In place of calculations or measurements, all entries below give a machine-learned model's estimate of what the named method would yield. Some random noise has been added.

In the ML-estimated DFT-r2SCAN description of Mg on the Si sublattice at the interface of ScGa₂ on Si(001) (remark: an idealized interface), the solute segregation energy (energy with the dopant at its preferred interface site less that with it in the semiconductor) is -2.83 eV.
At the ML-estimated DFT-r2SCAN level, the segregation energy per atom (most stable interface position minus a position inside the semiconductor) for Au at an interstitial site at an interface site in the EuSi₂ (ThSi2 type)/Si(110) stack (remark: an idealized interface) is -3.5 eV.
Entry for the C-on-Si substitution at the buried interface of PdGe (MnP type)-covered Si(001) (remark: an idealized interface): ML-estimated DFT-r2SCAN segregation energy = -0.6 eV.
Density functional theory with ML-estimated DFT-r2SCAN puts the segregation energy for an interface between LaGe and Si(110) containing an interstitial Mo atom (remark: an idealized interface) at -2.8 eV.
Property: segregation energy per atom (most stable interface position minus a position inside the semiconductor); system: the Sc interstitial placed at the TaGe₂-on-Si(110) interface (remark: an idealized interface); ML-estimated DFT-r2SCAN value: about -2.7 eV.
The predicted energy of segregation (dopant at the optimal interface site minus dopant in the semiconductor) for Ni (fcc) on Si(001) with a single Au interstitial at the interface (remark: an idealized interface), using ML-estimated DFT-r2SCAN, is about -3.1 eV.
The value we adopt for the ML-estimated DFT-r2SCAN minimum segregation energy (interface minus semiconductor interior, at the most favourable site) of a single Te atom replacing Si at the plane of contact between LaSn₃ and Si(001) (remark: an idealized interface) is -2.2 eV.
